However they are worded, all statements below give machine-learned estimates of the named method's results, not calculations or measurements. Some random noise has been added.

For the In(101)/tetragonal zirconia-type ZrO2(001) interface after the addition of 4.8 atoms/nm² of Cl (remark: this method failed a lab check: a work of adhesion's change between two substrates), the relaxed film-substrate work of separation expected from surrogate r2SCAN+rVV10 is 0.6 J/m².
When the Sn(100)/spinel-type ZnAl2O4(001) interface with an amount of B equivalent to 1.29 ML (remark: this method failed a lab check: a work of adhesion's change between two substrates) is treated with surrogate r2SCAN+rVV10, the impurity-modified work of separation is about 1.0 J/m².
Method: surrogate r2SCAN; property: relaxed separation energy per unit area; structure: the NiAl(110)-on-N-ended ε-Fe2N-type Ta2N(-12-11) interface carrying 0.44 ML of N (remark: not checked against measurements); value: 2.2 J/m2.
Density functional theory with surrogate r2SCAN puts the work of adhesion (energy per area to part the interface into relaxed surfaces, leaving the impurity where the energy is lower) for Re(0001) deposited over H at 12.0 atoms per nm² on Hf-ended orthorhombic perovskite-type SrHfO3(010) (remark: not checked against measurements) at 0.22 J/m².
Surrogate r2SCAN puts the relaxed work of separation for an interface holding H at an areal density of 10.7 nm^-2 between Rh(111) and Sr2TiO4(001) (K2NiF4 structure) (remark: not checked against measurements) at 0.7 J/m2.
We report the surrogate r2SCAN+rVV10 relaxed work of separation for Li(110) in contact with Si3N4(0001) (α-silicon nitride structure) across an interface containing O at 0.82 monolayer coverage (remark: this method failed its lab check) as 0.81 J/m2.
With surrogate r2SCAN+rVV10, the relaxed work of separation (impurity left on the energetically preferred surface) for W(110)/rock salt-type HfC(001) with H at 5.8 atoms per nm² between film and substrate (remark: this method has passed no lab check, and failed one on pairs that react) is 2.8 J/m2.
The surrogate r2SCAN+rVV10 number for the relaxed interfacial work of separation of AlF3(11-20) (rhombohedral trifluoride structure) coated with Zn(0001), with 3.6 atoms of Al per square nanometre at the boundary (remark: this method failed a lab check: a work of adhesion's change between two substrates) is 0.2 J/m².
This section concerns a layer of TiN(001) on a substrate of monazite-type LaPO4(010) with 5.8 atoms of S per square nanometre sandwiched between them (remark: not checked against measurements), whose relaxed film-substrate work of separation in surrogate r2SCAN is 0.1 J/m2.
For the work of separation (relaxed, with the impurity staying on whichever surface gives the lower energy) of Au(111) on MoN-ended MoN(11-20) (δ-MoN structure) with H at 0.38 monolayer coverage where the two meet (remark: not checked against measurements), surrogate r2SCAN yields 1.1 J/m².
